Machine-learning estimates, not calculations

compound & method & remark & work of separation W_sep [J m-2] \\
\hline
TaON(11-1) (P21/c)/SrZnO2(101) (Pnma) junction & ML-estimated r²SCAN+rVV10 & - & 1.44 \\
Pnma LaRhO3(001) on P31c Si3N4(10-10) & ML-estimated r²SCAN+rVV10 & - & 4.36 \\
Im-3m Na(100) on P63/mmc Os(0001) & ML-estimated r²SCAN+rVV10 & - & 1.7 \\
Mg2NF(001) (I41/amd)/KSmS2(10-14) (R-3m) junction & ML-estimated r²SCAN+rVV10 & - & 0.98 \\
Pm-3m PrCd(100) on R-3m YOF(0001) & ML-estimated r²SCAN+rVV10 & this method failed a lab check: work of separation & 0.58 \\
YB4(001) (P4/mbm)/MgS(100) (Fm-3m) junction & ML-estimated r²SCAN+rVV10 & this method failed a lab check: work of separation & 1.36 \\
C2/m NbAs2(20-1) on Pnma Fe3C(010) & ML-estimated r²SCAN+rVV10 & - & 3.44 \\
Mg(10-10) (P63/mmc)/Nb2Se(100) (C2/m) junction & ML-estimated r²SCAN+rVV10 & - & 1.5 \\
AlTi4N3(0001) (P63/mmc)/NbRuSb(100) (F-43m) junction & ML-estimated r²SCAN+rVV10 & this method failed a lab check: work of separation & 3.44 \\
Pt2Si(101) (I4/mmm)/PtGe(011) (Pnma) junction & ML-estimated r²SCAN+rVV10 & - & 2.06 \\
Ta2B(101) (I4/mcm)/Ag2F(10-10) (P-3m1) junction & ML-estimated r²SCAN+rVV10 & - & 3.35 \\
BaMoO3(100) (Pm-3m)/In6S7(101) (P21/m) junction & ML-estimated r²SCAN+rVV10 & this method failed a lab check: work of separation & 1.05 \\
CoSn2(110) (I4/mcm)/K3Bi(0001) (P63/mmc) junction & ML-estimated r²SCAN+rVV10 & this method failed a lab check: work of separation & 0.86 \\
Si-terminated CoSi(111) (FeSi structure) with a Pb(111) overlayer & ML-estimated r²SCAN+rVV10 & this method has passed no lab check, and failed one on pairs that react & 1.83 \\
InS(100) (Pnnm)/ZnGeAs2(110) (I-42d) junction & ML-estimated r²SCAN+rVV10 & - & 0.74 \\
Ta(100) (Im-3m)/SrZrO3(001) (Pnma) junction & ML-estimated r²SCAN+rVV10 & this method failed a lab check: work of separation & 2.42 \\